Estimates only: a machine-learned model predicted what each named method would give, and no value below is a calculation or measurement. Some random noise has been added.

ML-estimated r2SCAN puts the segregation energy (minimum dopant energy over interface sites minus its energy within the semiconductor) for an interstitial B atom at the plane of contact between Au$_{3}$Cu and Si(100) (remark: an idealized interface) at -2.08 eV.
Entry for the W_i defect at the junction of Ta$_{2}$C and Si(100) (remark: an idealized interface): ML-estimated r2SCAN interfacial dopant segregation energy = -3.40 eV.
Q: What is the ML-estimated r2SCAN dopant segregation energy (positive if the dopant prefers the semiconductor interior to every interface site) for the PdGa/Si(111) heterointerface hosting Cl at an interstitial site (remark: an idealized interface)? A: -3.03 eV.
With ML-estimated r2SCAN, the dopant segregation energy for the K (bcc)/Si(100) interface with the Ga_Si substitutional defect (remark: an idealized interface) is about -0.6 eV.
The predicted best-site segregation energy for the Pd$_{2}$Ge/Si(111) heterointerface hosting an extra Ru atom between lattice sites (remark: an idealized interface), using ML-estimated r2SCAN, is about -1.7 eV.
We report the ML-estimated r2SCAN segregation energy (best interface site versus semiconductor bulk, negative values favour pile-up) for the Pt interstitial at the buried interface of TiB$_{2}$-covered Ge(100) (remark: an idealized interface) as -2.87 eV.
ML-estimated r2SCAN best-site segregation energy (interface minus semiconductor interior) for an interstitial W atom in the interfacial region of PdSn$_{3}$/Si(100) (remark: an idealized interface): -1.6 eV.
The ML-estimated r2SCAN value of the dopant segregation energy (best interface site relative to the semiconductor interior, negative if the interface is preferred) for PdSi on Si(110) with N substituting for Si at the interface (remark: an idealized interface) is about -2.3 eV.
What does ML-estimated r2SCAN give for the solute segregation energy (energy with the dopant at its preferred interface site less that with it in the semiconductor) of an interstitial C atom where Li meets Ge(110) (remark: an idealized interface)? -2.9 eV.
